These calculated values have been blurred a little, so none is exact

[approximate HSE06] Si (elemental silicon), Pt_Si–Na_i complex: binding energy of the complex (positive = bound) for n-type limit, EF = Ec = 0.47 eV
[approximate HSE06] monoclinic HfO2 (P21/c), Ba on Hf's site next to W on Hf's site: binding energy of the complex (positive = bound) for Ba_Hf^-2 + W_Hf^0 ⇌ (Ba_Hf-W_Hf)^-2 = 0.23 eV